# Learned estimates of DFT results for materials that may not exist

formula; functional; remark; work of separation per unit area [J m⁻²]
Co2FeSi(100) [Fm-3m] deposited on InAs(110) [F-43m]; ML-r2SCAN+rVV10; this method failed a lab check; 2.47
Au(100) [Fm-3m] deposited on XeF2(101) [I4/mmm]; ML-r2SCAN+rVV10; this method failed a lab check; 0.72
InGaAs2(100) [P-4m2] [zincblende (110)] deposited on TcP3(100) [Pnma]; ML-r2SCAN+rVV10; this method failed a lab check; 1.26
Ta2GaC(0001) [P6_3/mmc] deposited on HfS2(0001) [P-3m1]; ML-r2SCAN+rVV10; this method failed a lab check; 2.04
CdF2(110) [Fm-3m] deposited on AlInAs2(100) [P-4m2] [zincblende (110)]; ML-r2SCAN+rVV10; this method failed a lab check; 1.79
Pm-3m KMnF3(100) on F-43m GaP(110); ML-r2SCAN+rVV10; this method failed a lab check; 0.60
ScPd3(111) [Pm-3m] deposited on Ba2SnO4(001) [I4/mmm]; ML-r2SCAN+rVV10; this method failed a lab check; 1.11
BaTiO3(010) [Amm2] deposited on MnTiO3(01-12) [R-3]; ML-r2SCAN+rVV10; this method failed a lab check; 1.49
TaB2(10-11) [P6/mmm] deposited on Cu2ZnSnS4(100) [I-4], lattice match 2; ML-r2SCAN+rVV10; this method failed a lab check; 1.36
Nb2GaC(0001) [P6_3/mmc] deposited on SnO2(100) [P4_2/mnm]; ML-r2SCAN+rVV10; this method failed a lab check; 4.49
P63/mcm Y5Si3(0001) on P-31m SrSb2O6(11-20); ML-r2SCAN+rVV10; this method failed a lab check; 4.74
F-43m AlAs(110) on R-3m KHoS2(0001); ML-r2SCAN+rVV10; this method failed a lab check; 0.20
MoSe2(0001) [P6_3/mmc] deposited on SrS(100) [Fm-3m]; ML-r2SCAN+rVV10; this method failed a lab check; 0.36
TiSi2(010) [Cmcm] deposited on Pb2OClF(010) [Cmme]; ML-r2SCAN+rVV10; this method failed a lab check; 0.87
Ga2O3(100) [C2/m] deposited on Pd20Te7(11-20) [R-3], lattice match 2; ML-r2SCAN+rVV10; this method failed a lab check; 0.72
W(100) [Im-3m] deposited on Sr2Ta2O7(010) [Cmcm], lattice match 2; ML-r2SCAN+rVV10; this method failed a lab check; 1.61